Machine-learning estimates, not calculations

compound	symmetry	case	method	remark	result
4H-silicon carbide	P6₃mc, hexagonal	aluminum–tellurium complex (Al_Si–Te_C)	surrogate DFT-HSE06	-	pairing energy for neutral pair from neutral constituents (> 0 is attractive) 3.1 eV
low quartz (silica)	-	magnesium–phosphorus complex (Mg_Si–P_O)	ML-predicted DFT-HSE06	shallow levels aren't counted	ε(1+/3+) − E_v 1.87 eV
2H-WSe2	P63/mmc	Zn on W's site next to a vacancy of W	estimated DFT-HSE06	shallow levels aren't counted	ε(3-/2-) − E_v 1.22 eV
monoclinic HfO2	P21/c	Nb on Hf's site next to interstitial Hf	estimated DFT-HSE06	-	pairing energy for Fermi level at the host's own trapped hole's level (> 0 is attractive) -0.58 eV